Neither calculated nor measured, every value below is a machine-learned model's estimate of what the named method would find. Some random noise has been added.

System: Cu3Au(111) bonded to Ni2Si(101) (Co2Si structure) with O at 9.5 atoms per nm² in between (remark: this method has passed no lab check, and failed one on pairs that react); functional: surrogate r2SCAN+rVV10; relaxed work of adhesion: 1.05 J/m2.
If you need the binding energy (neutral pair relative to its separate neutral parts, positive if bound) for a defect pair in bixbyite In2O3 with the Li-on-In substitution next to one Au atom in place of a host In atom, surrogate HSE06 gives 1.76 eV.
The surrogate HSE06 data give the pair binding energy (energy of the isolated neutral defects minus that of the neutral pair) for the first-neighbour pair formed by the Hf interstitial and P at a site normally held by O in β-Ga2O3 as 1.8 eV.
Turning to a pair of adjacent defects in rutile GeO2 comprising Te occupying one O site and an interstitial Ag atom, the surrogate HSE06 pair stabilization energy (energy saved by combining two neutral defects into a neutral complex) amounts to 0.1 eV.
Turning to the IrO2 (rutile type)/Si(001) interface with interstitial Nb (remark: an idealized interface), the surrogate r2SCAN dopant segregation energy (positive if the dopant prefers the semiconductor interior to every interface site) amounts to about -1.9 eV.
In the case of the Cr_i defect at the interface of Si(001) with an overlayer of Pt3Sn (remark: an idealized interface), the segregation energy (negative when the best interface site is more stable than a site inside the semiconductor) from surrogate r2SCAN is about -1.4 eV.
For the segregation energy (best interface site versus semiconductor bulk, negative values favour pile-up) for S on a host lattice site at the interface of Ge(111) with an overlayer of In (remark: an idealized interface), the surrogate r2SCAN value is -1.72 eV.
System: the first-neighbour pair formed by one Co atom in an interstitial position and one Li atom in place of a host Sn atom in litharge-type SnO (remark: all defects neutral); functional: surrogate HSE06; pairwise binding energy: 0.9 eV.
Surrogate HSE06 binding energy (drop in energy from two distant neutral defects to one neutral pair) for SiGe, ordered as zinc blende (the real alloy is random) containing Cr on the Ge sublattice and a single Ca atom replacing Ge as nearest neighbours: about 1.22 eV.
